{"formula": "YSb3Se6", "sg": "Pmn21", "case": "at 300 K", "xc": "ML-r2SCAN+rVV10", "four phonon percent of heat carrying phonons scattering": 10.2}
{"formula": "Hf3Pd2Ga3Sb", "sg": "P-62m", "xc": "ML-r2SCAN meta-GGA", "bulk over shear modulus": 3.42}
{"formula": "F8Hg3", "sg": "#14", "case": "(10-1) facet", "xc": "ML-r2SCAN+rVV10", "tensile surface stress averaged over directions [N/m]": 0.28}
{"formula": "Li3MnNa3O4", "sg": "#2", "xc": "ML-r2SCAN+U and HSE06", "ionic permittivity": 7.0}